## WMoTe₃O [P-3m1]
ML-HSE06+D3 results
estimated Eg: 0.4 eV

## (111)-oriented AlTi₂Pd₂ surface [Cmmm]
ML-RPBE results
energy of oxygen adsorption with the revised Perdew–Burke–Ernzerhof (RPBE) functional: -2.3 eV

## melt-quenched amorphous Te-Se-Sb (28 at.% Se and 7 at.% Sb, balance Te)
an ML model of a learned potential results
mass per unit volume: 5.5 g/cm3

## ML PtS₂ contacted by CuZn(110)
ML-r2SCAN+rVV10 results
unrelaxed work of separation W_sep: 1.0 J m-2

## BaAgSb [P6₃/mmc], substitutional Sr on the Ag site, in the growth limit that most favours this defect
ML-r2SCAN+rVV10 with HSE06 band edges results
remark: further charges may be stable
ΔHf (EF = E_VBM + Eg/2): 1.6 eV

## C13H16ClN3O2S [P-1]
ML-r2SCAN+rVV10 results
compression modulus: 13 GPa

## PdGa(110)/CuInS₂(101) interface
ML-r2SCAN+rVV10 results
remark: this method failed a lab check
work of separation (WoS): 1.3 J m-2

## melt-quenched amorphous silicon strontium oxide (Si₀.₉₆Sr₀.₀₄O₁.₉₆)
ML-r2SCAN results
remark: a learned potential made the glass
per-atom formation energy: -2.9 eV atom⁻¹